crystal & space group & case & functional & remark & transition level ε(+/0) measured from the VBM [eV] \\
\hline
Mn$_7$HgTe$_8$ & #216 & antisite Te on the Hg sublattice (Te$_{\mathrm{Hg}}$) & ML-HSE06 & further charges may be stable & 0.41 \\
Al$_2$GeO$_4$F$_2$ & #62 & Ru incorporated on the Ge sublattice (Ru$_{\mathrm{Ge}}$) & ML-r2SCAN with HSE06 band edges & further charges may be stable & 2.75 \\
In$_2$BaO$_4$ & #11 & Cl incorporated on the O sublattice (Cl$_{\mathrm{O}}$) & ML-HSE06 & further charges may be stable & 3.73 \\
Zn$_2$BaAs$_2$ & #164 & Zn self-interstitial (Zn$_{\mathrm{i}}$) & ML-r2SCAN+rVV10 with HSE06 band edges & further charges may be stable & 0.55 \\
SrInAlS4 & P4/nbm & Cl on S's site & ML-r2SCAN with HSE06 band edges & further charges may be stable & 2.88 \\
Mg$_2$GeSe$_4$ & #62 & Ga incorporated on the Mg sublattice (Ga$_{\mathrm{Mg}}$) & ML-r2SCAN with HSE06 band edges & further charges may be stable & 1.77 \\
BeLiP & #186 & antisite P on the Li sublattice (P$_{\mathrm{Li}}$) & ML-DD-RSH-CAM & further charges may be stable & 0.91 \\
Ag3AsS4 & Pmn21 & Ni on As's site & ML-r2SCAN with HSE06 band edges & further charges may be stable & 0.49 \\
cadmium aluminum selenide (CdAl$_2$Se$_4$) & #82 & Se self-interstitial (Se$_{\mathrm{i}}$) & ML-r2SCAN+rVV10 with HSE06 band edges & further charges may be stable & 0.80 \\
MoY$_2$O$_5$ & #83 & Zr incorporated on the Y sublattice (Zr$_{\mathrm{Y}}$) & ML-r2SCAN with HSE06 band edges & further charges may be stable & 1.47 \\
Ni$_2$BiBP$_2$O$_{10}$ & #11 & Mg incorporated on the Bi sublattice (Mg$_{\mathrm{Bi}}$) & ML-HSE06 & further charges may be stable & 0.33 \\
KGe$_2$V$_3$O$_9$ & #194 & Co incorporated on the vanadium sublattice (Co$_{\mathrm{V}}$) & ML-HSE06 & further charges may be stable & 0.26 \\
silicon diselenide (SiSe$_2$) & #39 & Si vacancy (V$_{\mathrm{Si}}$) & ML-r2SCAN+rVV10 with HSE06 band edges & further charges may be stable & 0.50 \\
Sr4P2O & I4/mmm & O vacancy & ML-HSE06 & further charges may be stable & 1.63 \\
ordered BaSe$_{0.25}$S$_{0.75}$ & #10 & antisite S on the Se sublattice (S$_{\mathrm{Se}}$) & ML-HSE06 & further charges may be stable & 0.01 \\
GePt$_2$O$_6$ & #15 & O self-interstitial (O$_{\mathrm{i}}$) & ML-r2SCAN with HSE06 band edges & further charges may be stable & 0.72 \\
Ti$_2$PbO$_6$ & #12 & Cr incorporated on the Ti sublattice (Cr$_{\mathrm{Ti}}$) & ML-HSE06 & further charges may be stable & 1.04 \\
monoclinic Ti2Ir2BiAs & Pm & Se atom occupying an As lattice site (Se_As) & ML-HSE06 & further charges may be stable & 1.20 \\
Rb$_2$TeSe$_3$S & #160 & La incorporated on the Rb sublattice (La$_{\mathrm{Rb}}$) & ML-HSE06 & further charges may be stable & 1.22 \\
InBeGeBAs$_4$ & #121 & Y incorporated on the As sublattice (Y$_{\mathrm{As}}$) & ML-HSE06 & further charges may be stable & 0.24 \\
TaCdO$_3$F & #1 & F vacancy (V$_{\mathrm{F}}$) & ML-DD-RSH-CAM & further charges may be stable & 5.76 \\
GaNaS$_2$ & #33 & Ga self-interstitial (Ga$_{\mathrm{i}}$) & ML-r2SCAN with HSE06 band edges & further charges may be stable & 3.02 \\
Hg$_9$Mn$_2$Ta$_{12}$O$_{40}$ & #2 & Hg self-interstitial (Hg$_{\mathrm{i}}$) & ML-HSE06 & further charges may be stable & 1.70 \\
bismuth oxybromide (BiOBr) & #129 & O self-interstitial (O$_{\mathrm{i}}$) & ML-HSE06 & further charges may be stable & 0.51 \\